These notes report only estimates from a machine-learned model of what the named methods would give, not calculations or measurements. Some random noise has been added.

For the $\mathrm{Ag_{i}}$-$\mathrm{Bi_{Si}}$ associate in hafnium silicate (I4$_{1}$/amd), the association energy (positive = bound) for neutral pair from neutral constituents expected from estimated HSE06 is 1.88 eV.
The predicted association energy (energy released on pairing, with all species neutral) for N at a site normally held by S adjacent to the C adatom in ML WS$_2$, using estimated HSE06, is about 1.5 eV.
For the (v_O + Al_Ga) complex in InGaZnO4 (P2/m, ordered alloy), the E_bind (positive means attraction) for neutral defects expected from estimated HSE06 is -0.21 eV.
Using estimated HSE06, we find that the binding energy (neutral pair from neutral constituents, isolated defects minus complex) for the S_N–O_N complex in zinc-blende boron nitride is about 1.97 eV.
Checked the estimated HSE06 binding energy (positive if they attract) (between neutral defects) for a nearest-neighbor V$_{\mathrm{S}}$–Ta$_{\mathrm{W}}$ pair in 2H-tungsten disulfide (P6$_3$/mmc) and got 0.2 eV.
The entry for substitutional Ni on the Ti site paired with Zn in an interstitial position (Ni_Ti–Zn_i) in antiferrodistortive strontium titanate records the estimated HSE06 binding energy (neutral pair from neutral constituents, energy cost of separating the pair) as 4.3 eV.
